Formula & Space group & Theory & νd \\
\hline
BaZnTeO5F4 & P1 & ML-r2SCAN+rVV10 shifted to the HSE06 gap & 46.3 \\
Al3CrO6 & R3 & ML-r2SCAN shifted to the HSE06 gap & 60.8 \\
Se18H18I2N2O2 & P-1 & ML-r2SCAN+rVV10 shifted to the HSE06 gap & 6.00 \\
Sr2Al2O5 & P1 & ML-r2SCAN shifted to the HSE06 gap & 52.6 \\
CsRb2Y3Mg4Cu2F24 & C2/m & ML-r2SCAN shifted to the HSE06 gap & 113 \\
FrCsK2Li2I6 & P-1 & ML-r2SCAN+rVV10 shifted to the HSE06 gap & 27.6 \\
Cs2Ca(SeO3)2 & R-3m & ML-r2SCAN shifted to the HSE06 gap & 42.2 \\
Li2CoSnO4 & Pc & ML-r2SCAN+U shifted to the HSE06 gap & 21.7 \\
TlPbCuSiO4 & Pc & ML-r2SCAN+U shifted to the HSE06 gap & 14.1 \\
RbLi2AgS2 & Ibam & ML-r2SCAN shifted to the HSE06 gap & 17.1 \\
Ag3PtGd3O8 & R-3m & ML-r2SCAN shifted to the HSE06 gap & 18.4 \\
Ni2AsPO7 & C2/m & ML-r2SCAN shifted to the HSE06 gap & 48.9 \\
KBaTaO4 & R3 & ML-r2SCAN shifted to the HSE06 gap & 43.6 \\
La4Si2PO8Cl & P21/m & ML-r2SCAN shifted to the HSE06 gap & 17.1 \\
KAlSb2O7 & P-1 & ML-r2SCAN shifted to the HSE06 gap & 42.9 \\
C6H8Br2F3N3 & Cmcm & ML-r2SCAN+rVV10 shifted to the HSE06 gap & 23.6 \\